Properties predicted by machine learning for possibly hypothetical materials (not simulated directly).

[ML-r2SCAN shifted to the HSE06 gap with spin–orbit coupling] Ca2Zn5Bi2Sb2As2 (R-3): refractive index n (λ → ∞) = 4.21
[ML-r2SCAN+U shifted to the HSE06 gap] RbCoTe2O8 (C2/m): refractive index n (λ → ∞) = 1.92